According to ML-r2SCAN+U+rVV10, trigonal Cs₂AgDyI₆ (space group P3̄m1) has an electron effective mass in the ab plane of 0.87 m0.
According to ML-r2SCAN, rhombohedral Sr₂Cu₂PtO₆ (space group R3̄m) has an electron effective mass in the ab plane of 3.2 m0.
According to ML-r2SCAN+rVV10, trigonal Nb₃SBr₃Cl₄ (space group P3m1) has an electron effective mass in the ab plane of 6.8 m0.
According to ML-r2SCAN, CsTlGeF6 (space group P312) has an electron effective mass in the ab plane of 0.88 m0.
At the ML-r2SCAN+rVV10 level, rhombohedral K₂LiPrCl₆ (space group R3) shows an electron effective mass in the ab plane of 8.7 m0.
At the ML-r2SCAN level, BaSbAsO6 (space group P312) shows an electron effective mass in the ab plane of 0.43 m0.
According to ML-r2SCAN+rVV10, hexagonal Na₂Se (space group P6₃mc) has an electron effective mass in the ab plane of 0.240 m0.
According to ML-r2SCAN, NaPuNiO4(SeO4) (space group I-4) has an electron effective mass in the ab plane of 9.4 m0.
According to ML-r2SCAN, trigonal ZnHfTeO₆ (space group P312) has an electron effective mass in the ab plane of 0.37 m0.
According to ML-r2SCAN+U, tetragonal CrTiWO₆ (space group P4₂nm) has an electron effective mass in the ab plane of 1.50 m0.
According to ML-r2SCAN, Ba5Er8Cd4O21 (space group I4/m) has an electron effective mass in the ab plane of 1.23 m0.
At the ML-r2SCAN+rVV10 level, rhombohedral RbTlPb₂I₆ (space group R3) shows an electron effective mass in the ab plane of 0.71 m0.